# Approximate values from a learned model for materials that may not exist

C2Pd [Pa-3] / ML-r²SCAN / lowest-energy plasmon: 10 eV
Cu2IrSi [Cmmm] / ML-r²SCAN / fraction of daylight transmitted by a 10-nm-thick film: 27 %
InLaMg2S5 [Cmc21] / ML-r2SCAN+rVV10 and r2SCAN / binding energy of the electron polaron: 55 meV
GeLiS [P21/m] / ML-HSE / estimated electronic band gap Eg with SOC included: 0.4 eV
LaV8Ba7F48 [R-3] / ML-r2SCAN0 / largest site-resolved magnetic moment: 1.1 μB
As9Ca11N6Sc8 [C222] / ML-r2SCAN+rVV10 / volume-specific absorption cross-section σ_abs/V of a small sphere in H₂O (700–1350 nm): 1.5 μm²/μm³
Al2N3Si [Pmn21] / ML-r²SCAN / estimated smallest direct gap: 3.3 eV
Ag(111)/fluorite-type CoSi2(111) / ML-r2SCAN+rVV10 / equilibrium interfacial distance d0: 2.1 angstrom
Sc5Ti5Mn5Al3Bi2 [P4mm] / ML-r²SCAN / intensity reflection coefficient at 633 nm: 51 %
OSr3Te2 [P4/nmm] / ML-r²SCAN / energy of cohesion: 4.4 eV atom⁻¹
AlCdSbSe [R3m], neutral Al-site vacancy (VAl) / ML-r2SCAN+rVV10 / ΔM_tot per vacancy: 0.14 μB
MgNbSc6 [P4/mmm] / ML-r²SCAN / mean atomic volume: 24 Å^3/atom
CaP2SrZn [Cmc21], Ag-for-Sr substitution (AgSr) / ML-r2SCAN with HSE06 band edges (remark: further charges may be stable) / E_CBM - E(-1/0): 1.1 eV
AgSc5Se8 [F-43m] / ML-r²SCAN / longitudinal wave velocity: 4.4 km s⁻¹
Mn2PtRh [P4/mmm] / ML-r²SCAN / mean interband ε″ (800–2500 nm): 27
BeSe2Tb [P21/c] / ML-r²SCAN / F_vib including zero-point energy at 600 K: -143 meV per atom
BiInNa2 [Pbcm] / ML-r2SCAN+rVV10 / density: 5.5 g/cm3
As2SrZn2 [P-3m1] / ML-HSE / index of refraction: 3.2
CSnY2 [R-3m] / ML-r²SCAN / electronic density of states at the Fermi level N(EF): 0.29 per eV per atom
ScCu6Al6 [Immm] / ML-r²SCAN / ρλ along the worst axis: 18 ×10⁻¹⁶ Ω m²
Br4C6S4 [P-1] / ML-r2SCAN+rVV10 shifted to the HSE06 gap / optical absorption edge at 10 μm⁻¹ (direct transitions only): 2.8 eV
BaCr6S8 [R-3] / ML-r²SCAN / characteristic Debye temperature Θ: 344 K
MoNi5Zn2 [I4/mmm] / ML-r²SCAN / volume-specific absorption cross-section σ_abs/V of a small sphere in H₂O (400–700 nm): 10 μm²/μm³
Cr2I5S3Ta3Te2 [Pc] / ML-r2SCAN+rVV10 / longitudinal wave velocity: 2.7 km s⁻¹
Ga2CrRh2CuAl2 [P-4m2] / ML-r²SCAN / cohesive energy including spin-orbit coupling: 4.4 eV atom⁻¹
CoFe2Ge2MnSi2 [Pc] / ML-r²SCAN / Im(ε) at 633 nm: 20
B4Co4MgSc [P2/m] / ML-r²SCAN / d ln M/d ln V: 3.4
Ca2MnCu8Ni7Ir4 [P-1] / ML-r²SCAN / shear sound velocity: 2.5 km s⁻¹
AlSiTa [Cmme] / ML-r²SCAN / plasmonic quality factor −ε1/ε2 at 633 nm: 0.0
SrLu2O4 [Fd-3m] / ML-HSE / index of refraction: 1.8
Ga2LaPtRh [P4/nmm] / ML-r²SCAN / colour parameter L*: 78
Ba6K3Nb8Si15 [C2/m] / ML-r²SCAN / imaginary part of the dielectric constant due to interband transitions at 1.25 eV: 14